Estimates, from a fitted model

Input parameters for the Ti-Ga compound Ti11Ga10: ML-estimated melting point = 1537 K
Ba3NbCo3Si2O14 exhibits an ML-estimated heat conductivity of 0.0173 W/(cm K).